{"compound": "NaSr4Al3N6", "space_group": "No. 229", "method": "ML-r2SCAN meta-GGA", "high-frequency dielectric constant ε∞ (r2SCAN)": 5.0}
{"compound": "amorphous Ta47Ti46Bi7 oxide", "method": "ML-r2SCAN+rVV10", "remark": "a learned potential made the glass", "dens. [g/cc]": 6.3}
{"compound": "amorphous La54Sc46 oxide", "method": "ML-r2SCAN with HSE06's shift", "remark": "a learned potential made the glass; this method failed a lab check", "predicted optical band gap (Tauc) [eV]": 5.2}
{"compound": "BaHfAs2O8(011)", "space_group": "No. 14", "method": "ML-r2SCAN+U", "surface energy [J/m^2]": 0.7}
{"compound": "glassy 81.7SiO2·18.3Ta2O5", "method": "ML-r2SCAN meta-GGA", "remark": "a learned potential made the glass", "predicted band gap including tail states [eV]": 4.2}
{"compound": "body-centered cubic niobium metal", "system": "dilute limit of Mn doping", "method": "ML-r2SCAN meta-GGA", "dissolution energy from the elemental solute [eV]": 0.2}
{"compound": "Bi3Te2As3SeO6", "space_group": "No. 65", "method": "ML-G0W0 with spin-orbit coupling", "predicted bandgap energy [eV]": 0.6}
{"compound": "AgGaSe2", "space_group": "Pna21", "system": "at 300 K", "method": "ML-r2SCAN meta-GGA", "isotopically pure lattice thermal conductivity [W/(m·K)]": 0.8}
{"compound": "9R copper", "system": "dilute limit of Al doping", "method": "ML-r2SCAN+rVV10", "dissolution energy from the elemental solute [eV]": -0.7}
{"compound": "ReSbO6", "space_group": "No. 11", "method": "ML-HSE06 hybrid DFT", "ion-clamped dielectric constant": 4.7}
{"compound": "trilithium phosphate (Li3PO4)", "space_group": "No. 13", "system": "vanadium-on-Li substitution", "method": "ML-HSE06 hybrid DFT", "remark": "further charges may be stable", "(0/+1) donor level above the valence band [eV]": 5.4}
{"compound": "MgIn2HfSe4", "space_group": "No. 10", "method": "ML-r2SCAN+rVV10", "bulk modulus B0 [GPa]": 44}
{"compound": "MgAgTeF", "space_group": "P4/nmm", "method": "ML-r2SCAN meta-GGA", "ion-clamped dielectric constant": 6.5}
{"compound": "Ti6IrGa(312)", "space_group": "No. 200", "method": "ML-r2SCAN meta-GGA", "work function [eV]": 3.6}
{"compound": "N-terminated diamond (001)/CoSi2 interface", "method": "ML-r2SCAN with HSE06 band edges", "remark": "this method failed a lab check", "Ec − EF at the interface [eV]": 3.2}
{"compound": "CoPd5Rh4", "space_group": "No. 12", "method": "ML-r2SCAN meta-GGA", "predicted bandgap energy [eV]": 0.0}
{"compound": "Y5Ni3Ge7PdRh", "space_group": "No. 194", "method": "ML-r2SCAN meta-GGA", "plasma frequency [eV]": 3.2}
{"compound": "LiNaTcAt6", "space_group": "No. 163", "method": "ML-r2SCAN meta-GGA", "hole mass [m0]": 1.7}
{"compound": "CuInSnSe4", "space_group": "No. 82", "method": "ML-r2SCAN+rVV10", "remark": "without LO-TO splitting", "highest Γ-point phonon frequency [cm⁻¹]": 230}
{"compound": "Ta7TiFe6Ge2", "space_group": "No. 139", "method": "ML-r2SCAN meta-GGA", "modulus of rigidity [GPa]": 90}
{"compound": "PdRh/SiO2 stack", "method": "ML-r2SCAN meta-GGA", "remark": "a learned potential made the glass", "work of separation with slabs frozen at the interface geometry [J/m^2]": 0.4}
{"compound": "Ca3Co2Te2O12", "space_group": "No. 1", "method": "ML-HSE06 hybrid DFT", "predicted bandgap energy [eV]": 2.9}
{"compound": "glassy 53.8B2O3·31.9TiO2·14.3Al2O3", "method": "ML-r2SCAN+rVV10", "remark": "a learned potential made the glass", "formation energy per atom [eV per atom]": -2.8}
{"compound": "TaN (11-20) (P-62m)/cubic BAs (110) Schottky contact", "method": "ML-r2SCAN+rVV10 with HSE06 band edges", "remark": "this method failed a lab check", "Ec − EF at the interface [eV]": 1.2}